Compound & Space group & System & Functional & Remark & Acceptor ionization energy (0/-1) [eV] \\
\hline
BaHf(BO$_3$)$_2$ & R$\bar{3}$c & Al$_{\mathrm{Hf}}$ defect & ML-r2SCAN with HSE06 band edges & further charges may be stable & 1.44 \\
scandium tin oxide Sc$_2$SnO$_5$ & Pbcn & Zn$_{\mathrm{Sc}}$ defect & ML-r2SCAN with HSE06 band edges & further charges may be stable & 1.40 \\
Au$_2$(SeO$_3$)$_2$(SeO$_4$) & Cmc2$_1$ & Co$_{\mathrm{Au}}$ defect & ML-HSE06 hybrid DFT & further charges may be stable & 1.86 \\
Cd2SnSiP4 & I-4 & Sb on Sn's site & ML-DD-RSH-CAM & further charges may be stable & 1.87 \\